Estimated by a model fitted to DFT

Task: estimate the surrogate r2SCAN+rVV10 result for a MoSi2 (001)/MgAg (100) stack.
Answer: work of separation 2.76 J/m²

Q: What does surrogate r2SCAN+rVV10 give for a LaRh (010)/TiAl (101) stack?
A: The work of separation is 2.31 J/m².

Task: estimate the surrogate r2SCAN+rVV10 result for a HfS3 (001)/B (11-20) stack.
Answer: work of separation 1.93 J/m²

Task: estimate the surrogate r2SCAN+rVV10 result for a MgGeO3 (11-1)/rhombohedral CuAlO2 (01-12) stack.
Answer: work of separation 0.87 J/m²

Q: What does surrogate r2SCAN+rVV10 give for a Li2ZrF6 (10-10)/BP (110) stack?
A: The work of separation is 0.29 J/m².

Q: What does surrogate r2SCAN+rVV10 give for Cmcm Hf3AlN(001) on R32 Ni3S2(10-11)?
A: The work of separation is 2.85 J/m².

Q: What does surrogate r2SCAN+rVV10 give for a Ti (10-10)/GaO2H (100) stack (remark: this method failed a lab check: work of separation)?
A: The work of separation is 4.8 J/m².

Task: estimate the surrogate r2SCAN+rVV10 result for a Ti5Si4 (001)/Ta2Se (001) stack.
Answer: work of separation 1.31 J/m²

Task: estimate the surrogate r2SCAN+rVV10 result for a PdSe2 (001)/LiF (100) stack.
Answer: work of separation 0.27 J/m²

Q: What does surrogate r2SCAN+rVV10 give for an OsAl2 (001)/Zr3GeO8 (001) stack?
A: The work of separation is 2.27 J/m².

Q: What does surrogate r2SCAN+rVV10 give for P63/mmc Os(10-10) on P4/mmm PdHg(101)?
A: The work of separation is 3.22 J/m².

Task: estimate the surrogate r2SCAN+rVV10 result for Ni (111)/B-terminated ZrB2 (0001) (remark: this method has passed no lab check, and failed one on pairs that react).
Answer: work of separation 5.42 J/m²